Crystal & Space group & Method & Specific heat capacity at constant volume cV (T = 298 K) [J/g·K] \\
\hline
Cs3OAt & Pnma & ML-r²SCAN+rVV10 & 0.197 \\
GaSi₂C₄P & No. 121 & ML-r²SCAN & 0.551 \\
PaLi₄O₅ & No. 87 & ML-r²SCAN & 0.602 \\
ReKO₄ & No. 62 & ML-r²SCAN & 0.403 \\